{"formula": "Ga0.875Al0.125N/In0.0625Al0.6875Ga0.25N heterojunction (substrate: GaN(0001))", "xc": "ML-HSE06 + SOC", "remark": "this method failed a lab check", "valence band offset of Al0.125Ga0.875N with respect to In0.0625Al0.6875Ga0.25N [eV]": 0.28}
{"formula": "AlSb/Al0.5625Ga0.4375As0.4375Sb0.5625 on AlSb(001)", "xc": "ML-HSE06 + SOC", "remark": "this method failed a lab check", "valence band offset of AlSb with respect to Al0.5625Ga0.4375As0.4375Sb0.5625 [eV]": -0.15}
{"formula": "In0.125Al0.875N/Al0.375Ga0.625N on AlN(0001)", "xc": "ML-HSE06 + SOC", "remark": "this method failed a lab check", "valence band offset of In0.125Al0.875N with respect to Al0.375Ga0.625N [eV]": -0.18}
{"formula": "In0.5Al0.5P/In0.0625Al0.625Ga0.3125As on GaAs(001)", "xc": "ML-HSE06 + SOC", "remark": "this method failed a lab check", "valence band offset of In0.5Al0.5P with respect to In0.0625Al0.625Ga0.3125As [eV]": -0.47}
{"formula": "Zn0.75Mg0.25O/Ga0.4375Al0.5625N heterojunction (substrate: Al0.25Ga0.75N(0001))", "xc": "ML-HSE06 + SOC", "remark": "this method failed a lab check", "valence band offset of Mg0.25Zn0.75O with respect to Al0.5625Ga0.4375N [eV]": 0.29}
{"formula": "In0.1875Ga0.8125As0.4375Sb0.5625/Al0.6875Ga0.3125As0.4375Sb0.5625 heterojunction (substrate: InP(110))", "xc": "ML-HSE06 + SOC", "remark": "this method failed a lab check", "valence band offset of In0.1875Ga0.8125As0.4375Sb0.5625 with respect to Al0.6875Ga0.3125As0.4375Sb0.5625 [eV]": 0.39}
{"formula": "InP0.5625As0.4375/In0.6875Ga0.3125As0.1875P0.8125 heterojunction (substrate: InP(001))", "xc": "ML-HSE06 + SOC", "remark": "this method failed a lab check", "valence band offset of InAs0.4375P0.5625 with respect to In0.6875Ga0.3125As0.1875P0.8125 [eV]": 0.10}
{"formula": "InAs/In0.375Al0.625As0.375Sb0.625 on InAs0.9375Sb0.0625(001)", "xc": "ML-HSE06 + SOC", "remark": "this method failed a lab check", "valence band offset of InAs with respect to In0.375Al0.625As0.375Sb0.625 [eV]": -0.19}
{"formula": "Ga0.4375In0.5625P/GaSb0.6875As0.3125 heterojunction (substrate: GaSb(110))", "xc": "ML-HSE06 + SOC", "remark": "this method failed a lab check", "valence band offset of In0.5625Ga0.4375P with respect to GaAs0.3125Sb0.6875 [eV]": -0.61}
{"formula": "In0.0625Ga0.9375As/GaP on In0.0625Al0.9375P(001)", "xc": "ML-HSE06 + SOC", "remark": "this method failed a lab check", "valence band offset of In0.0625Ga0.9375As with respect to GaP [eV]": 0.66}
{"formula": "In0.75Al0.25As/In0.625Al0.125Ga0.25As on AlSb(110)", "xc": "ML-HSE06 + SOC", "remark": "this method failed a lab check", "valence band offset of In0.75Al0.25As with respect to In0.625Al0.125Ga0.25As [eV]": -0.10}
{"formula": "Ga0.125In0.875As/In0.5Ga0.5As0.9375Sb0.0625 heterojunction (substrate: InAs(001))", "xc": "ML-HSE06 + SOC", "remark": "this method failed a lab check", "valence band offset of In0.875Ga0.125As with respect to In0.5Ga0.5As0.9375Sb0.0625 [eV]": -0.17}
{"formula": "In0.875Ga0.125As/Ge on GaAs(001)", "xc": "ML-HSE06 + SOC", "remark": "this method failed a lab check", "valence band offset of In0.875Ga0.125As with respect to Ge [eV]": -0.23}
{"formula": "InSb0.9375P0.0625/In0.4375Al0.5625As0.1875Sb0.8125 heterojunction (substrate: MgTe(110))", "xc": "ML-HSE06 + SOC", "remark": "this method failed a lab check", "valence band offset of InP0.0625Sb0.9375 with respect to In0.4375Al0.5625As0.1875Sb0.8125 [eV]": 0.31}
{"formula": "Ge0.46875Si0.53125/Ge0.3125Si0.6875 heterojunction (substrate: Si(001))", "xc": "ML-HSE06 + SOC", "remark": "this method failed a lab check", "valence band offset of Si0.53125Ge0.46875 with respect to Si0.6875Ge0.3125 [eV]": 0.16}
{"formula": "Al0.0625Ga0.9375As0.5Sb0.5/In0.6875Al0.125Ga0.1875As0.1875P0.8125 heterojunction (substrate: InP(001))", "xc": "ML-HSE06 + SOC", "remark": "this method failed a lab check", "valence band offset of Al0.0625Ga0.9375As0.5Sb0.5 with respect to In0.6875Al0.125Ga0.1875As0.1875P0.8125 [eV]": 0.69}
{"formula": "GaP0.375As0.625/GaSb0.1875As0.8125 heterojunction (substrate: InSb(001))", "xc": "ML-HSE06 + SOC", "remark": "this method failed a lab check", "valence band offset of GaAs0.625P0.375 with respect to GaAs0.8125Sb0.1875 [eV]": -0.11}
{"formula": "Al0.3125Ga0.6875As/ZnSe on Ge(110)", "xc": "ML-HSE06 + SOC", "remark": "this method failed a lab check", "valence band offset of Al0.3125Ga0.6875As with respect to ZnSe [eV]": 0.84}
{"formula": "ZnTe0.9375Se0.0625/Ga0.75Al0.25Sb heterojunction (substrate: ZnSe0.0625Te0.9375(110))", "xc": "ML-HSE06 + SOC", "remark": "this method failed a lab check", "valence band offset of ZnSe0.0625Te0.9375 with respect to Al0.25Ga0.75Sb [eV]": -0.77}
{"formula": "Ga0.5625In0.4375P/GaSb0.5625As0.4375 heterojunction (substrate: GaAs(001))", "xc": "ML-HSE06 + SOC", "remark": "this method failed a lab check", "valence band offset of In0.4375Ga0.5625P with respect to GaAs0.4375Sb0.5625 [eV]": -1.17}
{"formula": "Zn0.875Mg0.125Se0.6875Te0.3125/Cd0.8125Zn0.1875Se heterojunction (substrate: GaSb(110))", "xc": "ML-HSE06 + SOC", "remark": "this method failed a lab check", "valence band offset of Zn0.875Mg0.125Se0.6875Te0.3125 with respect to Zn0.1875Cd0.8125Se [eV]": 0.40}
{"formula": "Ge/Si0.5Ge0.5 on Si0.75Ge0.25(001)", "xc": "ML-HSE06 + SOC", "remark": "this method failed a lab check", "valence band offset of Ge with respect to Si0.5Ge0.5 [eV]": 0.54}
{"formula": "In0.0625Ga0.9375N/Al0.125Ga0.875N on GaN(0001)", "xc": "ML-HSE06 + SOC", "remark": "this method failed a lab check", "valence band offset of In0.0625Ga0.9375N with respect to Al0.125Ga0.875N [eV]": 0.17}
{"formula": "Ga0.875In0.125As/Ga0.1875Al0.8125As heterojunction (substrate: AlAs(110))", "xc": "ML-HSE06 + SOC", "remark": "this method failed a lab check", "valence band offset of In0.125Ga0.875As with respect to Al0.8125Ga0.1875As [eV]": 0.54}